Estimates for ideal, clean interfaces

When PrB6(111) with a WC(10-10) overlayer is calculated with ML-r2SCAN+rVV10, the W_sep is 3.01 J m⁻².

We ran ML-r2SCAN+rVV10 on TiB(101) with a cubic TaN(100) overlayer and found that its W_sep is 4.04 J m⁻².

We ran ML-r2SCAN+rVV10 on Ca(111) on BeO(11−20) (wurtzite structure) (remark: this method failed a lab check: a work of adhesion's change between two substrates) and found that its W_sep is 0.58 J m⁻².

When ZrIr3(100) with a VIr3(111) overlayer is calculated with ML-r2SCAN+rVV10, the W_sep is 5.35 J m⁻².

We ran ML-r2SCAN+rVV10 on bcc W(110) with a Dy(10-11) overlayer and found that its W_sep is 3.58 J m⁻².

We ran ML-r2SCAN+rVV10 on Ni3Sn4(001) with a LaGa2(10-11) overlayer and found that its W_sep is 1.86 J m⁻².

When VB(111) with a Na(100) overlayer is calculated with ML-r2SCAN+rVV10, the W_sep is 1.23 J m⁻².

We ran ML-r2SCAN+rVV10 on As2S3(010) with an AgCuS(010) overlayer and found that its W_sep is 0.26 J m⁻².